Estimates for ideal, clean interfaces

estimated r2SCAN+rVV10 gives a film of Pt₂Si(100) on TiSi(001) a work per unit area to separate the interface into two free surfaces of 2.9 J m-2.
estimated r2SCAN+rVV10 gives a film of Au(111) on NaHoS₂(10-14) (remark: this method failed a lab check: work of separation) a work per unit area to separate the interface into two free surfaces of 0.9 J m-2.
estimated r2SCAN+rVV10 gives a film of Tl(0001) on VP(10-10) a work per unit area to separate the interface into two free surfaces of 1.1 J m-2.
estimated r2SCAN+rVV10 gives P63/mmc Cd(10-10) on P42/nmc HfO2(101) (remark: this method failed a lab check: work of separation) a work per unit area to separate the interface into two free surfaces of 0.6 J m-2.